Estimated by a model fitted to DFT

Formula, Symmetry, Case, Functional, Remark, Result
wurtzite ZnO, P63mc, C on O's site next to Sc on Zn's site, ML-HSE06, shallow levels aren't counted, transition level above valence band (+1/0) 1.27 eV
diamond-cubic Ge, -, pair made of a vanadium interstitial and a Li interstitial, ML-predicted HSE06, shallow levels aren't counted, transition level above valence band (+2/+1) 0.33 eV
diamond (C), -, O–Cr defect pair (O(C)–Cr(C)), ML-HSE06, shallow levels aren't counted, transition level above valence band (-1/-2) 4.85 eV
wurtzite GaN, -, F–Hf defect pair (F(i)–Hf(Ga)), ML-predicted HSE06, shallow levels aren't counted, transition level above valence band (+1/0) 0.23 eV